formula  method  remark  Young's modulus [GPa]
In0.47Ga0.22Sn0.2Si0.11Ox glass  ML-r2SCAN+rVV10  a learned potential made the glass  108
Ca–Zr–Mg glass (69 at.% Ca, 24 at.% Zr and 7 at.% Mg)  ML-r2SCAN  a learned potential made the glass; the modulus is about 15% above a fully relaxed glass's  21.3
SnSiInOx glass (Sn:Si:In = 77:14:9)  ML-r2SCAN+rVV10  a learned potential made the glass  114
B–P–H glass (39 at.% B, 21 at.% P and 40 at.% H, mass density 1.580 g cm⁻³)  ML-r2SCAN+rVV10  a learned potential made the glass  51.3
Al–Zr–Nb glass (62 at.% Al, 19 at.% Zr and 19 at.% Nb)  ML-r2SCAN  a learned potential made the glass; the modulus is about 15% above a fully relaxed glass's  131
CaGeOx glass (Ca:Ge = 89:11)  ML-r2SCAN+rVV10  a learned potential made the glass  71
amorphous Y63Hf37  ML-r2SCAN  a learned potential made the glass; the modulus is about 15% above a fully relaxed glass's  48.0
amorphous Hf49Sr38Al8Co5 oxide  ML-r2SCAN+rVV10  a learned potential made the glass  92
gallium tin indium oxide glass (Ga0.4Sn0.38In0.22O1.69)  ML-r2SCAN+rVV10  a learned potential made the glass  123
Ge–Te–S glass (29 at.% Ge, 37 at.% Te and 34 at.% S)  ML-r2SCAN+rVV10  a learned potential made the glass  19.4
AlTiOx glass (Al:Ti = 91:9)  ML-r2SCAN+rVV10  a learned potential made the glass  160
W–B glass (18 at.% W and 82 at.% B, mass density 1.972 g cm⁻³)  ML-r2SCAN+rVV10  a learned potential made the glass  240
Ta0.62Al0.26Zr0.12Ox glass  ML-r2SCAN+rVV10  a learned potential made the glass  102
amorphous Ga16Si14Te70  ML-r2SCAN+rVV10  a learned potential made the glass  20.6
Li0.38Ga0.37Si0.25Ox glass  ML-r2SCAN+rVV10  a learned potential made the glass  80
Sb–Se glass (13 at.% Sb and 87 at.% Se)  ML-r2SCAN+rVV10  a learned potential made the glass  13.7